Predictions of a model fitted to DFT (not first-principles results)

ML-r²SCAN+rVV10 gives amorphous (Y2O3)0.418(SrO)0.44(BaO)0.142 (remark: a learned potential made the glass) a formation energy of -3.5 eV/atom.
ML-r²SCAN+rVV10 predicts that amorphous Nb83Si13Cu4 oxide (remark: a learned potential made the glass) has a formation energy of -2.8 eV/atom.
ML-r²SCAN+rVV10 predicts that amorphous (Al2O3)0.471(SiO2)0.426(TeO2)0.103 (remark: a learned potential made the glass) has a formation energy of -3.0 eV/atom.
ML-r²SCAN+rVV10 predicts that amorphous (HfO2)0.375(Nb2O5)0.136(ZrO2)0.261(WO3)0.227 (remark: a learned potential made the glass) has a formation energy of -3.1 eV/atom.
ML-r²SCAN+rVV10 gives amorphous (TiO2)0.5(SiO2)0.3(HfO2)0.2 (remark: a learned potential made the glass) a formation energy of -3.3 eV/atom.
ML-r²SCAN+rVV10 predicts that amorphous (ZrO2)0.742(Nb2O5)0.258 (remark: a learned potential made the glass) has a formation energy of -3.3 eV/atom.
ML-DFT (r2SCAN) gives Ni66Fe14P20 glass (remark: a learned potential made the glass) a formation energy of -0.2 eV/atom.
ML-r²SCAN+rVV10 gives amorphous (Al2O3)0.253(GeO2)0.452(In2O3)0.116(SiO2)0.178 (remark: a learned potential made the glass) a formation energy of -2.4 eV/atom.
ML-DFT (r2SCAN) predicts that amorphous W49Al28Ti19Zr4 (remark: a learned potential made the glass) has a formation energy of 0.1 eV/atom.
ML-r²SCAN+rVV10 gives amorphous Si4Te21Se75 (remark: a learned potential made the glass) a formation energy of 0.1 eV/atom.
ML-r²SCAN+rVV10 gives amorphous Ge42As18Se40 (remark: a learned potential made the glass) a formation energy of -0.1 eV/atom.
ML-r²SCAN+rVV10 gives melt-quenched amorphous 28.2La2O3·50TiO2·21.8ZrO2 (remark: a learned potential made the glass) a formation energy of -3.6 eV/atom.
ML-r²SCAN+rVV10 gives amorphous Si88Mo12 oxide (remark: a learned potential made the glass) a formation energy of -2.9 eV/atom.
ML-r²SCAN+rVV10 predicts that amorphous Y65Al30Mg5 oxynitride with 44% N (remark: a learned potential made the glass) has a formation energy of -2.7 eV/atom.
ML-r²SCAN+rVV10 predicts that amorphous Si12Ti17Te47Se24 (remark: a learned potential made the glass) has a formation energy of -0.4 eV/atom.
ML-DFT (r2SCAN) predicts that Ni61W30B9 glass (remark: a learned potential made the glass) has a formation energy of 0.1 eV/atom.
ML-r²SCAN+rVV10 predicts that amorphous Sb22As22Ge9Se47 (remark: a learned potential made the glass) has a formation energy of -0.1 eV/atom.
ML-r²SCAN+rVV10 predicts that amorphous Ge53Te47 (remark: a learned potential made the glass) has a formation energy of 0.1 eV/atom.
ML-r²SCAN+rVV10 predicts that amorphous Zr0.67B0.33O1.117N0.479 (remark: a learned potential made the glass) has a formation energy of -2.7 eV/atom.
ML-r²SCAN+rVV10 predicts that amorphous Si58Cu42 oxide (remark: a learned potential made the glass) has a formation energy of -2.4 eV/atom.
ML-r²SCAN+rVV10 gives amorphous Sn13Ge23Sb16Te48 (remark: a learned potential made the glass) a formation energy of 0.0 eV/atom.
ML-r²SCAN+rVV10 gives amorphous (Nb2O5)0.52(Al2O3)0.31(Bi2O3)0.17 (remark: a learned potential made the glass) a formation energy of -2.7 eV/atom.
ML-DFT (r2SCAN) gives Ni55Zr33Nb12 glass (remark: a learned potential made the glass) a formation energy of -0.3 eV/atom.
ML-r²SCAN+rVV10 gives amorphous (SiO2)0.694(Na2O)0.156(ZrO2)0.15 (remark: a learned potential made the glass) a formation energy of -2.9 eV/atom.
ML-r²SCAN+rVV10 predicts that amorphous Te52Nb45Hf3 oxide (remark: a learned potential made the glass) has a formation energy of -2.0 eV/atom.
ML-r²SCAN+rVV10 gives melt-quenched amorphous 79.8SiO2·6.7B2O3·5.6Al2O3·7.9TeO2 (remark: a learned potential made the glass) a formation energy of -2.8 eV/atom.
ML-r²SCAN+rVV10 gives amorphous (HfO2)0.55(Al2O3)0.17(ZrO2)0.281 (remark: a learned potential made the glass) a formation energy of -3.6 eV/atom.
ML-DFT (r2SCAN) predicts that Co77Nb10P13 glass (remark: a learned potential made the glass) has a formation energy of -0.1 eV/atom.
ML-r²SCAN+rVV10 predicts that amorphous Al0.48Si0.3Ba0.22O1.045N0.33 (remark: a learned potential made the glass) has a formation energy of -2.7 eV/atom.
ML-r²SCAN+rVV10 gives amorphous (SiO2)0.534(La2O3)0.242(TiO2)0.224 (remark: a learned potential made the glass) a formation energy of -3.4 eV/atom.
ML-r²SCAN+rVV10 gives amorphous (SnO2)0.857(Ga2O3)0.08(In2O3)0.063 (remark: a learned potential made the glass) a formation energy of -1.8 eV/atom.
ML-r²SCAN+rVV10 predicts that amorphous Zn62Sb38 oxide (remark: a learned potential made the glass) has a formation energy of -1.6 eV/atom.